Estimated by a model fitted to DFT

F on O's site next to P on O's site in α-quartz SiO2 (P3221) was studied in ML-estimated HSE, where its binding energy of the complex (positive means attraction) for Fermi level at the conduction band minimum equals 0 eV.
The (H$_\text{i}$–Si$_\text{O}$) defect complex in monoclinic hafnia was studied in ML-HSE, where its binding energy of the complex (positive means attraction) for neutral pair from neutral constituents equals 3.45 eV.
Mo on Ga's site next to interstitial Li in beta-Ga2O3 (C2/m) was studied in ML-predicted HSE, where its binding energy of the complex (positive means attraction) for neutral pair from neutral constituents equals 0.08 eV.
Within estimated HSE, the (Zn$_\text{i}$–In$_\text{Zn}$) defect complex in wurtzite zinc(II) oxide is found to have a binding energy of the complex (positive means attraction) for In$_\text{Zn}^{•}$ + Zn$_\text{i}^{••}$ -> (In$_\text{Zn}$–Zn$_\text{i}$)$^{•••}$ of -1.12 eV.
Within ML-estimated HSE, the (Si$_\text{Zr}$–N$_\text{O}$) defect complex in ordered Hf$_{0.5}$Zr$_{0.5}$O$_2$ (Pc, No. 7) (atomically ordered alloy) is found to have a binding energy of the complex (positive means attraction) for N$_\text{O}^{••}$ + Si$_\text{Zr}^{×}$ -> (N$_\text{O}$–Si$_\text{Zr}$)$^{••}$ of 1.7 eV.
Within ML-HSE, the (Sn$_\text{Si}$–Au$_\text{Si}$) defect complex in diamond cubic silicon is found to have a binding energy of the complex (positive means attraction) for Au$_\text{Si}^{×}$ + Sn$_\text{Si}^{×}$ -> (Au$_\text{Si}$–Sn$_\text{Si}$)$^{×}$ of 0.22 eV.
The (N$_\text{i}$–Va$_\text{Ga}$) defect complex in wurtzite gallium(III) nitride (P6$_3$mc, No. 186) was studied in surrogate HSE, where its binding energy of the complex (positive means attraction) for Va$_\text{Ga}^{×}$ + N$_\text{i}^{•}$ -> (Va$_\text{Ga}$–N$_\text{i}$)$^{•}$ equals 3.89 eV.
The (P$_\text{C}$–Mn$_\text{Si}$) defect complex in 4H-silicon carbide was studied in ML-predicted HSE, where its binding energy of the complex (positive means attraction) for Mn$_\text{Si}$′ + P$_\text{C}^{•}$ -> (Mn$_\text{Si}$–P$_\text{C}$)$^{×}$ equals 0.93 eV.